Estimates from a network trained on simulations

- AlAs/ZnSe on GaAs(001): ML-HSE06+SOC (remark: this method failed a lab check) electron barrier from the first layer into the second -0.14 eV
- In₀.₈₇₅Ga₀.₁₂₅As/AlAs₀.₁₂₅Sb₀.₈₇₅ on a (001) GaSb substrate: ML-HSE06+SOC (remark: this method failed a lab check) electron barrier from the first layer into the second 1.36 eV
- In₀.₈₇₅Ga₀.₁₂₅As₀.₄₃₇₅P₀.₅₆₂₅/InAs₀.₁₂₅P₀.₈₇₅ on a (001) In₀.₅Ga₀.₅As substrate: ML-HSE06+SOC (remark: this method failed a lab check) electron barrier from the first layer into the second 0.13 eV
- AlAs₀.₇₅Sb₀.₂₅/In₀.₁₂₅Al₀.₅Ga₀.₃₇₅As₀.₂₅Sb₀.₇₅ on a (001) InP substrate: ML-HSE06+SOC (remark: this method failed a lab check) electron barrier from the first layer into the second 0.32 eV
- Si0.9375Ge0.0625/Si0.8125Ge0.1875 on Si0.5Ge0.5(110): ML-HSE06+SOC (remark: this method failed a lab check) electron barrier from the first layer into the second 0.07 eV
- Al0.4375Ga0.5625As/AlP0.6875Sb0.3125 on GaAs(110): ML-HSE06+SOC (remark: this method failed a lab check) electron barrier from the first layer into the second -0.44 eV
- Hg0.3125Mg0.6875S/Si0.9375Sn0.0625 on GaAs(110): ML-HSE06+SOC (remark: this method failed a lab check) electron barrier from the first layer into the second 0.10 eV
- Hg0.5Zn0.3125Mg0.1875Te/Hg0.4375Cd0.5625S0.375Te0.625 on CdTe(110): ML-HSE06+SOC (remark: this method failed a lab check) electron barrier from the first layer into the second -0.50 eV
- Zn₀.₁₈₇₅Mg₀.₈₁₂₅Te/CdTe on a (001) Zn₀.₁₈₇₅Mg₀.₈₁₂₅Se₀.₂₅Te₀.₇₅ substrate: ML-HSE06+SOC (remark: this method failed a lab check) electron barrier from the first layer into the second -0.88 eV
- ZnSe₀.₆₈₇₅Te₀.₃₁₂₅/AlAs on a (001) In₀.₂₅Al₀.₇₅P substrate: ML-HSE06+SOC (remark: this method failed a lab check) electron barrier from the first layer into the second -0.13 eV
- InAs/In₀.₆₂₅Al₀.₃₇₅As₀.₇₅Sb₀.₂₅ on a (110) Hg₀.₁₈₇₅Mg₀.₈₁₂₅S substrate: ML-HSE06+SOC (remark: this method failed a lab check) electron barrier from the first layer into the second 0.48 eV
- Hg₀.₅₆₂₅Cd₀.₄₃₇₅Te/CdTe on a (001) MgS₀.₃₁₂₅Te₀.₆₈₇₅ substrate: ML-HSE06+SOC (remark: this method failed a lab check) electron barrier from the first layer into the second 0.69 eV